Estimates from a network trained on simulations for real and hypothetical materials (not calculations).

ML-r²SCAN predicts that Sc₃InO₆ [No. 146] (evaluated at temperature T = 300 K) has a lattice thermal conductivity κl in the absence of isotopic disorder of 10.8 W/(m·K).
ML-r²SCAN predicts that YAu₂Si₂ [No. 139] has an average linear thermal expansion coefficient at room temperature of 14.3 10⁻⁶/K.
ML-r2SCAN with HSE06's shift gives a-Ta₂O₅-HfO₂-La₂O₃ (molar ratio 58.1:29.1:12.8) (remark: a learned potential made the glass; this method failed a lab check) a predicted optical band gap (Tauc) of 4.81 eV.
ML-r2SCANh gives BiNbO4 [Pnna] a high-frequency relative permittivity of 5.22.
ML-GGA-PBEsol predicts that a BaSrLa₄Rh₁₈(011) slab [No. 38] has a work function φ of 3.18 eV.
ML-HSE gives TlAgMnCl₆ [No. 149] a predicted band-gap energy of 0.67 eV.
ML-HSE06 + SOC gives InₓGa₁₋ₓAs (x = 0.875)/GaAs₁₋ₓSbₓ (x = 0.8125) on a (001) GaSb substrate (remark: this method failed a lab check) a conduction-band offset (GaAs₀.₁₈₇₅Sb₀.₈₁₂₅ minus In₀.₈₇₅Ga₀.₁₂₅As) of 0.64 eV.
ML-HSEsol predicts that Al₂₄InGa₇P₃₂ [No. 31] has an ε(0) of 9.8.
ML-r2SCAN+rVV10 predicts that R-3m KHoS2(10-14) on R-3m MoB2(10-11), fit 2 (remark: this method failed a lab check) has a work of separation (WoS) of 1.43 J/m2.
ML-HSE gives a-S₃₅Se₃₃Si₃₂ (remark: a learned potential made the glass) a predicted gap without tail states of 3.34 eV.
ML-r2SCAN+rVV10 predicts that C4H8Cl4N3O2As3 [Cc] has an effective mass of electrons of 4.7 m_0.
ML-r2SCAN+rVV10 with HSE06 band edges predicts that a tetragonal NbAs(001) contact on trirutile MgSb₂O₆(001), lattice match 2 (remark: this method failed a lab check) has an n-type SBH of 0.16 eV.
an ML model of the study of a defect (r2SCAN, against HSE06's band edges, with one trapped carrier's self-interaction removed) gives As on Se's site in LiPb3SiSe4Br3 [P63] (remark: further charges may be stable) a defect formation energy at mid-gap under the most favorable growth conditions of 0.70 eV.
ML-r²SCAN gives a-Al₀.₄₇Si₀.₄₃Y₀.₁O₁.₂₅N₀.₃₁ (remark: a learned potential made the glass) a formation energy per atom (ΔEf) of -2.68 eV per atom.
ML-r²SCAN predicts that the (221) surface of MnPd5Ga [P4/mmm] has a work function φ of 4.62 eV.
ML-r2SCAN with hybrid band edges predicts that a 4H-SiC channel with an Al₀.₆Y₀.₄O₁.₂₉N₀.₁₄ dielectric (remark: a learned potential made the glass; this method failed a lab check) has a conduction band discontinuity (Al₀.₆Y₀.₄O₁.₂₉N₀.₁₄ relative to 4H-SiC) of 0.67 eV.